Estimated by a model fitted to DFT

{"formula": "K₂HgO₂(001) covered by Bi₂S₃(100)", "xc": "estimated r²SCAN+rVV10", "work of separation [J/m²]": 0.25}
{"formula": "Pm-3m ErMg(110) on I4/mcm Cr5B3(101)", "xc": "estimated r²SCAN+rVV10", "work of separation [J/m²]": 3.85}
{"formula": "Pm-3m BaSnO3(110) on Fd-3m ZnAl2O4(110)", "xc": "estimated r²SCAN+rVV10", "work of separation [J/m²]": 3.07}
{"formula": "Imma BaAg2(011) on I4/mmm NbGa3(101)", "xc": "estimated r²SCAN+rVV10", "work of separation [J/m²]": 1.67}
{"formula": "trigonal GeO₂(101̄1) covered by ZrTe₃(001)", "xc": "estimated r²SCAN+rVV10", "remark": "this method failed a lab check: work of separation", "work of separation [J/m²]": 0.38}
{"formula": "BiOBr(001) covered by monoclinic HfO₂(111)", "xc": "estimated r²SCAN+rVV10", "work of separation [J/m²]": 0.29}
{"formula": "AlInAs₂(112) [zincblende (110)] covered by La₂O₂Se(011̄1)", "xc": "estimated r²SCAN+rVV10", "work of separation [J/m²]": 0.92}
{"formula": "YGe(010) covered by Nb₃Au(110)", "xc": "estimated r²SCAN+rVV10", "work of separation [J/m²]": 3.18}
{"formula": "tetragonal HfO₂(100) covered by PdCu₃(100)", "xc": "estimated r²SCAN+rVV10", "remark": "this method failed a lab check: work of separation", "work of separation [J/m²]": 1.46}
{"formula": "Cmcm ZrSi(010) on Pnma MoO3(100)", "xc": "estimated r²SCAN+rVV10", "remark": "this method failed a lab check: work of separation", "work of separation [J/m²]": 1.41}
{"formula": "NbAs₂(201̄) covered by HfSi₂(010)", "xc": "estimated r²SCAN+rVV10", "work of separation [J/m²]": 2.78}
{"formula": "Pm-3n Nb3Ge(111) on Pm-3n Mo3Ga(111)", "xc": "estimated r²SCAN+rVV10", "work of separation [J/m²]": 5.19}
{"formula": "Pt3Sn(111) on BaO-ended BaTiO3(001) (cubic perovskite structure)", "xc": "estimated r²SCAN+rVV10", "remark": "this method failed a lab check: a work of adhesion's change between two substrates", "work of separation [J/m²]": 0.86}
{"formula": "In(001) covered by NdSb(100)", "xc": "estimated r²SCAN+rVV10", "work of separation [J/m²]": 1.03}
{"formula": "K₂MgH₄(001) covered by Co₂MnSi(211)", "xc": "estimated r²SCAN+rVV10", "remark": "this method failed a lab check: work of separation", "work of separation [J/m²]": 0.93}
{"formula": "YP(100) covered by V₃B₂(201)", "xc": "estimated r²SCAN+rVV10", "work of separation [J/m²]": 2.2}